Estimates from a network trained on simulations for materials that may not exist:

According to ML-r2SCAN with HSE06 band edges, the Cd₂SeTe(001)/Zr₂Rh interface (remark: this method failed a lab check) has an n-type Schottky barrier of -0.11 eV.
At the ML-r2SCAN with HSE06 band edges level, IrTe2 on Ge(001) (remark: this method failed a lab check) shows an n-type Schottky barrier of 0.64 eV.